Rough figures, taken from calculations and perturbed at random.

Going by approximate HSE06 hybrid DFT, the segregation energy from bulk Si0.5Ge0.5 for antimony occupying Ge or Si lattice sites at the interface of Si0.5Ge0.5 on (111)-oriented silicon (areal density 1.95 × 10¹⁴ cm⁻²) (remark: the alloy is an ordered stand-in) should be about 0.0 eV.
Within approximate HSE06 hybrid DFT, the interface segregation energy E_seg with respect to bulk Si for an interstitial copper impurity at the film-substrate interface of Si0.75Ge0.25 on Si(110) (areal density 1.19 × 10¹⁴ cm⁻²) (remark: the alloy is an ordered stand-in) comes to 0.03 eV.
For the segregation energy from bulk Si0.5Ge0.5 of indium replacing germanium or silicon at the interface of Si0.5Ge0.5 grown on (001)-oriented germanium (areal density 1.55 × 10¹⁴ cm⁻²) (remark: the alloy is an ordered stand-in), approximate HSE06 hybrid DFT yields about -0.2 eV.
Density functional theory with approximate HSE06 hybrid DFT puts the segregation energy from bulk Si0.75Ge0.25 for Te in place of Ge or Si at the interface of Si0.75Ge0.25 on Si(110) (1.19×10¹⁴ per cm²) (remark: the alloy is an ordered stand-in) at about 0.02 eV.
Within approximate r2SCAN meta-GGA, the segregation energy from bulk In0.5Al0.5P for an interfacial B impurity occupying the Al, Ga or In site in the In0.5Al0.5P-on-In0.5Ga0.5P(001) heterostructure (areal density 0.78 × 10¹⁴ cm⁻²) comes to -0.02 eV.
Using approximate HSE06 hybrid DFT, we find that the segregation energy from bulk In0.5Al0.5As for an interfacial Ge impurity occupying the Al, Ga or In site in the In0.5Al0.5As-on-In0.5Ga0.5As(001) heterostructure (areal density 1.44 × 10¹⁴ cm⁻²) is -0.02 eV.
Checked the approximate HSE06 hybrid DFT segregation energy from bulk In0.5Ga0.5As for a substitutional Si impurity (Ga or In site) at the In0.5Ga0.5As/InP(001) interface (areal density 1.43 × 10¹⁴ cm⁻²) (remark: another sort of site lies lower) and got about 0.0 eV.
Based on approximate HSE06 hybrid DFT, the segregation energy from bulk Al0.5Ga0.5As for Al0.5Ga0.5As on (001) GaAs with Sb substitution for As at the interface (areal density 1.56 × 10¹⁴ cm⁻²) is estimated at -0.11 eV.
Density functional theory with approximate r2SCAN meta-GGA puts the segregation energy from bulk In0.5Al0.5As for a substitutional N impurity (As or P site) at the In0.5Al0.5As/InP(001) interface (areal density 0.72 × 10¹⁴ cm⁻²) at 0.17 eV.
For the segregation energy from bulk Al0.25Ga0.75As for Si in place of Al or Ga at the interface of Al0.25Ga0.75As on GaAs(001) (1.56×10¹⁴ per cm²), the approximate r2SCAN meta-GGA value is 0.0 eV.
